These calculated values have been blurred a little, so none is exact.

For nickel interstitial migration in zinc(II) selenide (ZnSe) (q = +1, unpaired electrons: 1) (remark: The search reached its limit of time before it had tried every likely hop, so a lower path is likelier than usual), we find the approximate r2SCAN 3D migration barrier to be 0.01 eV.
As for palladium interstitial migration in β-silicon nitride (P6_3/m, no. 176, q = 0), the migration barrier height along [0 0 1] with approximate r2SCAN comes out at about 0.1 eV.
Property: migration barrier height along [1 -1 -1]; system: vacancy-mediated silicon diffusion on the hafnium sublattice in monoclinic hafnia (P2_1/c, no. 14, q = -4); approximate HSE06 value: 5.38 eV.
For the 3D migration barrier for Al migration by the vacancy mechanism in GaP (F-43m, zinc-blende, on Ga's site, paired with a vacancy of Ga, charge -3), the approximate r2SCAN value is about 2.11 eV.
The predicted migration energy for two-dimensional diffusion in the (0 0 1) plane for Si migration by the interstitial mechanism in WSe2 (P63/mmc, bulk 2H, charge +2), using approximate r2SCAN, is 0.89 eV.
[approximate HSE06] The migration energy for two-dimensional diffusion in the (0 0 1) plane for Sb migration by the interstitial mechanism in WSe2 (P63/mmc, bulk 2H, charge 0, unpaired electrons: 1) (remark: r2SCAN's barrier changed by -0.13 eV from the smaller supercell to the larger, so it may not be converged in the cell's size) is 0.81 eV.
For Cl migration by the vacancy mechanism in ZnS (F-43m, zinc-blende, on S's site, paired with a vacancy of S, charge +1), the 3D migration barrier at the approximate HSE06 level of theory is 2.60 eV.
Based on approximate HSE06, the migration energy for two-dimensional diffusion in the (0 0 1) plane for germanium interstitial migration in bulk 2H-molybdenum disulphide (P6_3/mmc, no. 194, q = 0) (remark: r2SCAN's barrier changed by -0.16 eV from the smaller supercell to the larger, so it may not be converged in the cell's size) is estimated at 0.9 eV.
